Machine-learning estimates, not calculations

formula & functional & remark & work of separation (WoS) [J/m2] \\
\hline
MoO2 (010) (P2_1/c) on top of SiS2 (100) (Ibam) & ML-predicted r²SCAN+rVV10 & this method failed a lab check: work of separation & 0.3 \\